# Properties predicted by machine learning for real and hypothetical materials

Ge/Si0.875Ge0.03125Sn0.09375 heterojunction, (110) orientation, at the in-plane lattice constant of GaAs / ML-HSE06 + SOC (remark: this method failed a lab check) / Ec(Si0.875Ge0.03125Sn0.09375) - Ec(Ge) -0.3 eV